Estimated by a model fitted to DFT

We ran estimated HSE06 on the In_Si-N_i pair in diamond cubic Si (Fd-3m) and found that its binding energy with pair and constituents neutral is 1.45 eV.
We ran estimated HSE06 hybrid DFT on P replacing Si complexed with vanadium at an interstitial site in zinc-blende SiGe (No. 216) (ordered alloy phase) and found that its binding energy of the complex ((P_Si–vanadium_i)⁺ formed from P_Si⁺ + vanadium_i⁰, energy released on pairing) is 0.23 eV.
We ran ML-predicted HSE06 on the 1NN complex of Re substituting for Ga with the Ga_Zn substitutional defect in InGaZnO4 (P2/m) (an ordered alloy) and found that its pair binding energy at total charge +1 is 0.12 eV.
When F on the O sublattice directly beside the Nb_Zn substitutional defect in B4 ZnO is calculated with ML-estimated HSE06, the charge-conserving binding energy for F_O(+1) + Nb_Zn(+1) → F_O–Nb_Zn(+2) is -0.64 eV.
We ran ML-HSE06 on the nearest-neighbour configuration of Hf substituting for O and the H interstitial in monoclinic HfO2 (P21/c) and found that its binding energy (positive if they attract) (Fermi level at mid-gap) is 0.28 eV.
When a complex of a Mg atom occupying a Zr site and W at a Zr site in monoclinic ZrO2 (P21/c) is calculated with surrogate HSE06, the binding energy, neutral complex from neutral partners is 4.79 eV.
We ran ML-predicted HSE06 hybrid DFT on a pair made of the Cu interstitial and vanadium replacing Si in 4H-silicon carbide (P63mc, No. 186) and found that its association energy ((vanadium(Si)-Cu(i))^2- from vanadium(Si)^- + Cu(i)^-, positive = bound) is 0.51 eV.
When the F_i defect in the first coordination shell of interstitial O in bixbyite In2O3 (Ia-3) is calculated with ML-HSE06, the neutral binding energy is 0.77 eV.
When the Ni interstitial directly beside the In monovacancy in zinc-blende InP (F-43m) is calculated with ML-estimated HSE06, the binding energy with the Fermi level at the conduction band's bottom is 1.15 eV.
When As occupying one N site paired with Sb on the Al sublattice at nearest-neighbour distance in wurtzite AlN (P63mc) is calculated with surrogate HSE06, the binding energy (positive if they attract) (As_N(0) + Sb_Al(0) → As_N–Sb_Al(0)) is 0.71 eV.
When a nearest-neighbor pair of Si at a Ga site and Cl in place of one As atom in zinc-blende GaAs (F-43m) is calculated with ML-HSE06, the binding energy for E_F pinned at the valence band's top is -0.8 eV.
When a single W atom replacing Hf immediately neighbouring a single O vacancy in Hf0.5Zr0.5O2 in hafnia's polar orthorhombic form, with Hf and Zr in alternate (001) planes is calculated with estimated HSE06, the binding energy when E_F lies at the conduction band's bottom is 0.92 eV.
When a single Hf atom replacing Ga paired with the Zn-on-Ga substitution at nearest-neighbour distance in zinc-blende GaP (F-43m) is calculated with ML-predicted HSE06, the stabilization energy of the pair in Hf_Ga(+1) + Zn_Ga(-1) → Hf_Ga–Zn_Ga(0) is 0.39 eV.
When a complex of a F interstitial and a Na_i interstitial in α-quartz SiO2 is calculated with ML-estimated HSE06, the binding energy (positive if they attract) (F_i(0) + Na_i(+1) → F_i–Na_i(+1)) is 0.25 eV.
When a complex of an interstitial Li atom and Bi on the Ge sublattice at nearest-neighbour separation in germanium is calculated with ML-estimated HSE06, the binding energy (Fermi level at mid-gap) is -0.28 eV.
We ran ML-estimated HSE06 on Si on the B site next to a Na interstitial in cubic BN and found that its charge-neutral pair binding energy is 2.01 eV.
When S at a site normally held by N immediately neighbouring Mn occupying one Ga site in wurtzite GaN is calculated with ML-HSE06, the binding energy with the Fermi level at the valence band's top is -0.56 eV.
When yttrium on the titanium site beside a C_O substitution in rutile TiO2 is calculated with ML-predicted HSE06, the pair binding energy (C_O(-1) + Y_Ti(-1) → C_O–Y_Ti(-2)) is -0.23 eV.
We ran ML-HSE06 on Sc on Y's site next to interstitial vanadium (V, which isn't a vacancy) in cubic Y2O3 (Ia-3) and found that its binding energy for Sc_Y[0] + vanadium_i[0] ⇌ (Sc_Y–vanadium_i)[0] (positive if bound) is 0.36 eV.
When substitutional As on the O sublattice next to W at a Ga site in β-Ga2O3 (C2/m) is calculated with estimated HSE06, the binding energy with pair and constituents neutral is 1.89 eV.
When substitutional I on the Te sublattice paired with O in place of one Te atom in zinc-blende CdTe is calculated with surrogate HSE06, the binding energy (attraction positive) for I_Te(+1) + O_Te(0) → I_Te–O_Te(+1) is 0.15 eV.
We ran surrogate HSE06 on substitutional O on the C sublattice next to interstitial Ni in diamond (C) and found that its binding energy for O_C(-1) + Ni_i(-1) → O_C–Ni_i(-2) is 3.14 eV.
When an Y_Al substitution next to a hydrogen interstitial in α-Al2O3 is calculated with ML-estimated HSE06, the neutral binding energy is 0.13 eV.
We ran estimated HSE06 on a Si_La substitution beside substitutional lithium on the lanthanum sublattice in rhombohedral LaAlO3 and found that its charge-conserving binding energy for Li_La(-2) + Si_La(-1) → Li_La–Si_La(-3) is 0.2 eV.
When Al substituting for Sn paired with substitutional C on the Sn sublattice in litharge-type SnO is calculated with estimated HSE06, the binding energy (positive if they attract) (between neutral defects) is 0.4 eV.